non-crystalline Si₀.₇₆Ta₀.₁₄Ba₀.₁O₀.₉₈N₀.₆₆; ML-r2SCAN+rVV10 (remark: a learned potential made the glass); elastic modulus 109 GPa
non-crystalline Te₄₆Si₃₅S₁₉; ML-r2SCAN+rVV10 (remark: a learned potential made the glass); elastic modulus 16.4 GPa
non-crystalline La₂O₃-ZnO (26.1 mol% ZnO, balance La₂O₃); ML-r2SCAN+rVV10 (remark: a learned potential made the glass); elastic modulus 77 GPa
non-crystalline Te₄₆As₄₃S₁₁; ML-r2SCAN+rVV10 (remark: a learned potential made the glass); elastic modulus 19.2 GPa
non-crystalline Te₅₅S₃₀Ge₁₅; ML-r2SCAN+rVV10 (remark: a learned potential made the glass); elastic modulus 18.1 GPa
non-crystalline Si₀.₆La₀.₂₇Al₀.₁₃O₀.₇₂N₀.₇₂; ML-r2SCAN+rVV10 (remark: a learned potential made the glass); elastic modulus 123 GPa
non-crystalline Al₂O₃-HfO₂-MgO (molar ratio 23.5:38.3:38.3); ML-r2SCAN+rVV10 (remark: a learned potential made the glass); elastic modulus 143 GPa
amorphous Zr52Si48 oxide; ML-r2SCAN+rVV10 (remark: a learned potential made the glass); elastic modulus 92 GPa
non-crystalline Sb₃₀Se₄₀Si₃₀; ML-r2SCAN+rVV10 (remark: a learned potential made the glass); elastic modulus 24.9 GPa
non-crystalline La₀.₈₅B₀.₀₈Sr₀.₀₇O₀.₉₈N₀.₃₃; ML-r2SCAN+rVV10 (remark: a learned potential made the glass); elastic modulus 68 GPa
non-crystalline Al₂O₃-Ga₂O₃-GeO₂ (molar ratio 39.8:29.7:30.5); ML-r2SCAN+rVV10 (remark: a learned potential made the glass); elastic modulus 125 GPa
amorphous Ni61B26Mo13; ML-r2SCAN (remark: a learned potential made the glass; the modulus is about 15% above a fully relaxed glass's); elastic modulus 163 GPa
non-crystalline Hf₉₄H₆ (ρ = 2.503 g/cm³); ML-r2SCAN+rVV10 (remark: a learned potential made the glass); elastic modulus 98 GPa
non-crystalline La₂O₃-HfO₂-K₂O (molar ratio 45.5:48.5:6.1); ML-r2SCAN+rVV10 (remark: a learned potential made the glass); elastic modulus 87 GPa
non-crystalline K₂O-HfO₂-ZnO (molar ratio 57.5:26.8:15.7); ML-r2SCAN+rVV10 (remark: a learned potential made the glass); elastic modulus 34.2 GPa
non-crystalline Al₂O₃-SnO₂-ZrO₂ (molar ratio 43.9:47.5:8.6); ML-r2SCAN+rVV10 (remark: a learned potential made the glass); elastic modulus 152 GPa